Estimated by a model fitted to DFT

hexagonal Zr(10-11)/tetragonal Ti4O5(101) interface by ML-r2SCAN+rVV10 => work of separation 3.5 J/m²
α-MoGe2(100)/cubic ScAs(100) interface by ML-r2SCAN+rVV10 => work of separation 1.28 J/m²